Estimates, from a fitted model

For each compound: ML-estimated fundamental gap [eV]; ML-estimated volume modulus [GPa]; ML-estimated Debye temperature [kelvin]; ML-estimated thermal conductivity κ [W/(m K)]; ML-estimated ΔH_f [eV/atom]
Li$_4$PbO$_{3.76}$S$_{0.24}$: 3.69 48.8 350 1.7 -1.89
LiBi3(BrS2)2: 1.45 33.8 180 0.65 -0.68
La$_2$Ba$_{0.2}$Mn$_{0.8}$NiO$_6$: 1.50 151 400 2.4 -2.85
K$_{0.92}$Zn$_{0.08}$LiSe: 3.18 26.7 270 1.8 -1.38
B2 Ca2 Cl1 Nd1 O6: 5.62 89 430 2.5 -3.22
As1 Ga1 Se1 Sn1: 0.74 40.3 220 4.2 -0.42
Ba4TbB3O10: 5.33 76 340 1.5 -3.21
Cl2 I15 P1 S3: 1.77 9.7 100 0.63 -0.04
V0.6As0.4F5: 4.30 10.9 220 1.2 -2.49
Cl6 K1 Rb2 Y1: 6.63 17.0 190 1.0 -2.45
Be1 Hg4 In2 Te8: 0.76 34.3 150 0.74 -0.29
Cs2Hg2PtCl8: 2.82 15.4 120 0.37 -1.24
BaI3Tl: 3.17 16.0 110 0.32 -1.48
Ho0.8Lu0.2H3: 2.33 85 420 4.2 -0.63
NaLa$_{0.6}$Gd$_{0.4}$O$_2$: 5.14 84 380 2.2 -2.97
Br25 Ce2 Cs10 Nd3: 3.29 14.5 130 0.47 -2.18